In place of calculations or measurements, all entries below give a machine-learned model's estimate of what the named method would yield. Some random noise has been added.

Turning to F on Ge's site next to interstitial Cu in diamond-cubic Ge (Fd-3m), the surrogate hybrid DFT (HSE06) pairing energy for neutral pair from neutral constituents (isolated defects minus complex) amounts to 2.4 eV.
Result for the copper-manganese pair (Cuᵢ–Mn_{Ge}) in germanium (Ge), surrogate hybrid DFT (HSE06) level, pairing energy (energy released on pairing) for neutral pair from neutral constituents: 1.66 eV.
Surrogate hybrid DFT (HSE06) puts the binding energy (neutral defects, energy cost of separating the pair) for interstitial F next to a vacant Si site (F(i)–Va(Si)) in zinc-blende SiGe (atomically ordered alloy) at about 2.1 eV.
For the complex formed by a Br-on-Si substitution and a Pt-on-Ge substitution in zinc-blende SiGe (an ordered alloy), the pairing energy (neutral pair from neutral constituents, energy cost of separating the pair) at the surrogate hybrid DFT (HSE06) level of theory is 1.7 eV.
The binding energy (positive if they attract) (between neutral defects) that surrogate hybrid DFT (HSE06) assigns to the complex formed by S on a lattice site and Hf on a lattice site in diamond-cubic Ge is 2.6 eV.
In surrogate hybrid DFT (HSE06), the interstitial-to-cluster binding energy associated with the complex formed when a single W interstitial joins the Be2V complex in Si (remark: all defects neutral) is 3.3 eV.
The surrogate hybrid DFT (HSE06) binding energy E_b (energy cost of separating the pair) for neutral pair from neutral constituents for a vacancy–hafnium defect pair (V_Si–Hf_Si) in zinc-blende Si₀.₅Ge₀.₅ (F4̄3m, an ordered alloy) is about 2.70 eV.
As for interstitial H next to interstitial Na in zinc-blende SiGe (F-43m, an ordered alloy), the binding energy (positive if they attract) (between neutral defects) with surrogate hybrid DFT (HSE06) comes out at 0.93 eV.
When a vacancy decorated with two Si and two Se on adjacent substitutional sites in diamond-cubic Ge (Fd-3m) (remark: all defects neutral) is treated with surrogate hybrid DFT (HSE06), the cumulative binding energy is about 4.3 eV.
With the surrogate hybrid DFT (HSE06) functional, the pairing energy (neutral defects, positive if bound) for the hydrogen-gold pair (HSi–AuSi) in zincblende Si0.5Ge0.5 (an ordered alloy) works out to 0.9 eV.
For the cluster binding energy (isolated neutral vacancy and dopants minus the neutral cluster) for the vacancy-dopant cluster C2Te2V in diamond-cubic Ge (Fd-3m), the surrogate hybrid DFT (HSE06) value is 5.4 eV.
The surrogate hybrid DFT (HSE06) prediction for the pair binding energy (positive if bound) for neutral defects of the Zn_Si–As_Si complex in diamond cubic Si is 2.1 eV.
Surrogate hybrid DFT (HSE06) predicts the binding energy of the complex (positive means attraction) for neutral pair from neutral constituents for Mn on Ge's site next to interstitial Ru in diamond-cubic Ge (Fd-3m) to be 1.88 eV.
If you need the neutral-interstitial binding energy for an extra Cu atom between lattice sites held at a cluster of three Sb substituted next to a vacancy in α-Ge, surrogate hybrid DFT (HSE06) gives 3.0 eV.
We consider the ruthenium-niobium pair (Ru$_{i}$–Nb$_{Ge}$) in zinc-blende SiGe (ordered mixed crystal), for which the surrogate hybrid DFT (HSE06) pairing energy (neutral pair from neutral constituents, positive if bound) is 1.64 eV.
Note that the surrogate hybrid DFT (HSE06) incremental binding energy (separate cluster and interstitial minus the combined complex, all neutral) for Pd at an interstitial site trapped by a single C3V defect in silicon (Si) is 3.2 eV.
Note that the surrogate hybrid DFT (HSE06) binding energy E_b for neutral defects (isolated defects minus complex) for the Se(Ge)-Re(Si) associate in zinc-blende SiGe (F-43m, alloy in an ordered configuration) is 1.8 eV.
For the Ag–H complex (Ag_Ge–H_i) in diamond-cubic Ge, we find the surrogate hybrid DFT (HSE06) binding energy E_b for neutral defects (energy cost of separating the pair) to be 1.18 eV.
